Surrogate-model predictions

crystal	space group	system	theory	remark	result
o-HfO2	Pca21	Al on the Hf sublattice immediately neighbouring the O_i defect	ML-predicted HSE06	-	stabilization energy of the pair in Al_Hf(0) + O_i(0) → Al_Hf–O_i(0) 1.07 eV
α-quartz SiO2	-	interstitial Li as a nearest neighbour of the C-on-Si substitution	estimated HSE06	shallow levels aren't counted	location of ε(+2/+1) above the valence band edge 0.06 eV
A-type La2O3	-	nearest-neighbor pair of substitutional nitrogen on the oxygen sublattice and a N_O substitution	estimated HSE06	-	binding energy (positive if they attract) (N_O(0) + N_O(+2) → N_O–N_O(+2)) 2.2 eV
bulk 2H-WSe2	-	Lu occupying one W site in the first coordination shell of a single Ti atom replacing W	ML-predicted HSE06	shallow levels aren't counted	ε(-1/-2) − E_V 0.99 eV
HfZrO4	Pc	extra N atom between lattice sites adjacent to the Mn-on-Hf substitution, an ordered alloy	surrogate HSE06	shallow levels aren't counted	thermodynamic +1/0 level above the valence band 2.04 eV
GaAs	F-43m	W(i) with charge +1, zinc-blende	surrogate r2SCAN	-	migration energy 1.14 eV
hexagonal GaN	-	complex of a Ta atom occupying a Ga site and an O_i interstitial	ML-estimated HSE06	shallow levels aren't counted	ε(+2/0) above the valence band maximum 1.63 eV
YF3	Pnma	Zr interstitial with charge +4, orthorhombic	ML-r2SCAN	-	migration energy 2.39 eV